tetragonal barium selenate (space group I4_1/a) / ML-r²SCAN+rVV10 / Young modulus 65 GPa
monoclinic SrMgZnGa2N4 (space group P2/m) / ML-DFT-LDA / Young modulus 195 GPa
cubic Pt12Li3In (space group Im-3m) / ML-r2SCAN meta-GGA / Young modulus 203 GPa
orthorhombic zinc diarsenide (space group Fddd) / ML-r²SCAN+rVV10 / Young modulus 83 GPa
orthorhombic Sr2TmInTe5 (space group Cmc2_1) / ML-r²SCAN+rVV10 / Young modulus 49.0 GPa
hexagonal ScTiP (space group P-6m2) / ML-r2SCAN meta-GGA / Young modulus 198 GPa
monoclinic Ag2HfIrO5 (space group C2/m) / ML-r2SCAN meta-GGA / Young modulus 79 GPa
Yb4Co3Sn4Te16Pd (space group Imma) / ML-r2SCAN meta-GGA / Young modulus 56 GPa
cubic Hf6Ga2N (space group Fm-3m) / ML-r2SCAN meta-GGA / Young modulus 112 GPa
Pt2AsTe (space group P-6m2) / ML-r2SCAN meta-GGA / Young modulus 62 GPa
tetragonal Lu2Hf3Si4CN10 (space group P4_2/mmc) / ML-r2SCAN meta-GGA / Young modulus 322 GPa
triclinic AsO2(OH) (space group P-1) / ML-r²SCAN+D4 / Young modulus 53 GPa
tetragonal Ag2NiRh4Sb3 (space group P-4m2) / ML-r2SCAN meta-GGA / Young modulus 105 GPa
orthorhombic HfNbC (space group Pmn2_1) / ML-GGA-PBEsol / Young modulus 273 GPa
trigonal ordered W0.5Mo0.5TeSe (space group P-3m1) / ML-r²SCAN+rVV10 / Young modulus 80 GPa
orthorhombic Ca2BiMnO6 (space group Pmma) / ML-r²SCAN+U / Young modulus 115 GPa
monoclinic BH22C25N9O7 (space group Cc) / ML-r²SCAN+rVV10 / Young modulus 15.5 GPa
rhombohedral FeTcGe3 (space group R3m) / ML-r2SCAN meta-GGA / Young modulus 169 GPa
Ir4Pd5Ru6Pt5 (space group I-43m) / ML-r2SCAN meta-GGA / Young modulus 325 GPa
rhombohedral Fe7Co3Ge2 (space group R-3m) / ML-r²SCAN+rVV10 / Young modulus 210 GPa
monoclinic Cr2Fe5Ru3F25 (space group P2_1/m) / ML-r²SCAN+U / Young modulus 87 GPa
rhombohedral IrPt4 (space group R-3m) / ML-r2SCAN meta-GGA / Young modulus 213 GPa
rhombohedral TmOCl (space group R-3m) / ML-r²SCAN+rVV10 / Young modulus 66 GPa
tetragonal LiMn3Al2Ga2 (space group I4) / ML-r2SCAN meta-GGA / Young modulus 126 GPa
Ti4NbRu5 (space group P4/mmm) / ML-r2SCAN meta-GGA / Young modulus 289 GPa
hexagonal Si8BPC5 (space group P6_3cm) / ML-r2SCAN meta-GGA / Young modulus 345 GPa
LaIrFeBi2 (space group I-4m2) / ML-r2SCAN meta-GGA / Young modulus 48.6 GPa
triclinic Bi7NbO16 (space group P-1) / ML-r2SCAN meta-GGA / Young modulus 119 GPa
LiCu3Ti2S5 (space group P-6m2) / ML-r2SCAN meta-GGA / Young modulus 104 GPa
MgRuNbO6 (space group Cc) / ML-r2SCAN meta-GGA / Young modulus 206 GPa
BaCa2Ga (space group Immm) / ML-r2SCAN meta-GGA / Young modulus 32.3 GPa
Sr4Cu2Al3 (space group C2/m) / ML-r2SCAN meta-GGA / Young modulus 42.3 GPa